Estimates, from a fitted model

For each compound: ML-estimated room-temperature resistivity [μΩ cm]; ML-estimated highest phonon frequency [cm-1]; ML-estimated thermal conductivity [W/(cm K)]
NbAgSb | 155, 227, 0.048
PrAl5Pt3 | 31.1, 359, 0.27
NaTb | 28.1, 145, 0.28
Zr3Ta | 69, 194, 0.13
FeAgAs | 206, 247, 0.043
La0.5Lu0.5As | 149, 192, 0.024
EuFeSi | 199, 334, 0.048
Ca0.98Eu0.02Sn3 (P63/mmc, no. 194) | 33.0, 172, 0.23